Surrogate-model predictions

At the ML-r²SCAN+rVV10 level, the TiN(001)/Na2O(110) interface (remark: this method failed a lab check) shows an interface separation energy of 1.2 J/m2.
According to ML-DFT-HSE06, BaSrLuBiO6 (space group Pc, #7) has an electronic dielectric constant of 4.1.
According to ML-DFT-r2SCAN, YPd5Al2 (space group I4/mmm, #139) has a bare plasma frequency ωpl of 4.1 eV.
At the ML-HSE06 + spin-orbit coupling level, the In0.375Ga0.625As0.375Sb0.625/AlSb heterojunction, coherently strained to (001)-oriented InAs (remark: this method failed a lab check) shows a conduction band offset (AlSb relative to In0.375Ga0.625As0.375Sb0.625) of 0.9 eV.
According to ML-r²SCAN+rVV10, the (10-1) surface of MgSiAgBrF6 (space group P2_1, #4) has an ionization potential of 7.1 eV.
At the ML-r²SCAN with HSE06 band edges level, Ge(100) covered by Ta3Au (remark: this method failed a lab check) shows an electron Schottky barrier of 0.5 eV.
At the ML-DFT-r2SCAN level, Hf2Ni6Al5 (space group Pm-3, #200) shows a B0 of 167 GPa.
According to ML-DFT-r2SCAN, La4Al5 (space group P6_3/mmc, #194) has an average linear thermal expansivity at T = 300 K of 13 ppm/°C.
According to ML-HSE06 + spin-orbit coupling, In0.1875Al0.125Ga0.6875As0.625P0.375/Al0.5625Ga0.4375As on GaAs(001) (remark: this method failed a lab check) has a conduction band offset (Al0.5625Ga0.4375As relative to In0.1875Al0.125Ga0.6875As0.625P0.375) of 0.2 eV.
According to an ML model of a dielectric-dependent hybrid + spin-orbit coupling, the LaInO3/LaAl0.75In0.25O3 heterojunction, coherently strained to (001)-oriented Sr0.5Pb0.5Sn0.25Ti0.75O3 (remark: this method failed a lab check) has a conduction band offset (LaAl0.75In0.25O3 relative to LaInO3) of 1.1 eV.
At the ML-HSE06 + spin-orbit coupling level, the Hg0.0625Zn0.1875Mg0.75S0.625Te0.375/Al0.9375Ga0.0625As heterojunction, coherently strained to (001)-oriented In0.25Al0.75As (remark: this method failed a lab check) shows a conduction band offset (Al0.9375Ga0.0625As relative to Hg0.0625Zn0.1875Mg0.75S0.625Te0.375) of 0.0 eV.
According to ML-r²SCAN with HSE06 band edges, Ti3Pt5 on Si(111), with segregated Ir (remark: this method failed a lab check) has an electron Schottky barrier of 0.7 eV.
At the ML-r²SCAN+rVV10 level, CdHf4S8 (space group F-43m, #216) shows a B0 of 67 GPa.
At the ML-DFT-r2SCAN level, Y4BiS3 (space group I4/mmm, #139) shows a B0 of 83 GPa.
At the ML-r²SCAN+rVV10 with HSE06 band edges level, a cubic NaCl(100)/tetragonal RbAgO(110) junction shows a valence band offset (NaCl relative to RbAgO) of -2.3 eV.
According to ML-r²SCAN+rVV10, RbCrTe2 (space group R3m, #160) has an effective mass of holes of 0.9 m₀.